# Properties predicted by machine learning for known or invented materials

Calculations on Ba3Sc3Al3Si5Rh7 in P-62m with ML-r2SCAN meta-GGA yield an interband contribution to ε2 at 1 eV of 27.8.
Calculations on a S-site vacancy (VS) in Mg2S in P4_32_12 with ML-HSE06 hybrid DFT (remark: further charges may be stable) yield a (0/-) charge transition level below the CBM of 0.06 eV.
With ML-r2SCAN meta-GGA, we obtain for KCoGe2Te2S4 in P21 a predicted smallest direct gap of 1.17 eV.
With ML-r2SCAN meta-GGA, we obtain for Fe5Pt6Si in Immm a spin polarization at EF of -42 %.
Calculations on Ba2Mg8Zn6Pt3Au9 in P3 with ML-r2SCAN meta-GGA yield a ρ·λ of 18.8 ×10⁻¹⁶ Ω m².
With ML-r2SCAN with spin–orbit coupling, we obtain for C9H7NO4 in P2_1 an Eg (r2SCAN+SOC) of 2.58 eV.
Calculations on CsHS3 in P2_1 with ML-r2SCAN+rVV10 yield a mh* (DOS) of 5.0 m_0.
Calculations on TiFeO(SeO3) in Pnma with ML-r2SCAN+U+rVV10 yield a maximum atomic magnetic moment μ_max of 3.64 μB.